Predictions of a model fitted to DFT for possibly hypothetical materials (not first-principles results):

Ca$_{5}$Cr$_{16}$Ga$_{2}$Mn$_{4}$Sr (Pm, no. 6) was studied in ML-r²SCAN+U, where its ratio of bulk modulus to shear modulus equals 1.44.